InCrO3 [Pnma] | ML-revTPSS | density: 6.82 g/cm3
CrPdPt6 [P4/mmm] | ML-r²SCAN | modulus of elasticity: 217 GPa
AuGe2Te2 [C2/c] | ML-r²SCAN | average interband dielectric loss factor ε″ over the 800–2500 nm band: 21.7
Pd2Te3 [P-1] | ML-r2SCAN+rVV10 | E_ZPE: 20.6 meV atom⁻¹
CaSiBi [Cmcm] | ML-r²SCAN | cohesive energy Ec: 3.44 eV/atom
BaInFeTeSe3 [C2/m] | ML-r2SCAN+rVV10 shifted to the HSE06 gap | ideal PCE at 0.5 μm absorber thickness (direct transitions only): 24.0 %
AgLuTeSe [I2_12_12_1] | ML-r2SCAN+rVV10 and r2SCAN | highest polar longitudinal optical phonon frequency: 195 1/cm
CaAl3As2S7 [Cccm] | ML-r2SCAN shifted to the HSE06 gap | optical absorption edge at 1 μm⁻¹ (direct transitions only): 2.03 eV
Rb2Mo2O7 (rubidium dimolybdate) [P-1] | ML-PBEsol | magnetic moment: 0.000 Bohr magnetons per atom
C8H4TeO4 [P2/c] | ML-HSE06 | birefringence δ: 0.434
Y2Au3Si3 [R3m] | ML-r²SCAN | imaginary part of the dielectric constant due to interband transitions at 3 eV: 13.7
Sr3Au4Fe7 [C2/m] | ML-r²SCAN | imaginary part of the dielectric constant due to interband transitions at 0.5 eV: 63
La2AuB3 [Cm] | ML-r²SCAN | spectral reflectance R(λ) at 450 nm: 41.8 %
Hf3C [P3m1] | ML-r²SCAN | magnetic moment: 0.000 Bohr magnetons per atom
Cs3BP2(110) surface [C2/c] | ML-r2SCAN+rVV10 | average surface stress (fxx + fyy)/2 (positive in tension): 0.19 N/m
CuCoO(PO4) [P-1] | ML-HSE06 | predicted minimum direct energy gap: 3.11 eV
Sc2MgCu2Au2Pt [P-4m2] | ML-r²SCAN | imaginary part of the dielectric constant due to interband transitions at 1.5 eV: 9.9
Rb2ZnCuBr6 [I4/mmm] | ML-r2SCAN+rVV10 | basal-plane hole effective mass: 0.89 m_0
AlN(11-20) (P6_3mc) covered by Ba2BiSbO6(11-20) (R-3) | ML-r2SCAN+rVV10 | interface dipole: -0.58 eV
Sm2MnCO6 [P21/c] | ML-r2SCAN+U | universal elastic anisotropy index: 0.36
Y2InMgO [P4/mmm] | ML-r²SCAN | lowest bulk plasmon energy: 6.9 eV
Sr6Nb3Fe2MoO18 [Cmmm] | ML-r²SCAN | magnitude of the spin polarisation of the Fermi-level density of states: 28.4 %
Li2SnSe2S [Cmc2_1] | ML-r2SCAN and r2SCAN+rVV10 | birefringence δ: 0.120
Cs2PbO2 [P-1], C_O defect | ML-r2SCAN+rVV10, against HSE06's band edges | ionization energy of the deepest defect level, measured from the nearer band edge: 1.19 eV